Formula, Symmetry, Functional, Remark, Result
amorphous Sb₃₁Si₁₄S₃₄Se₂₁, -, ML-r2SCAN with HSE06's shift, a learned potential made the glass; this method failed a lab check, estimated Tauc optical gap 1.34 eV
La₃Th₂Pt₃(10-10) slab, "P6₃/mcm, No. 193", ML-DFT (r2SCAN), -, electron work function 2.88 eV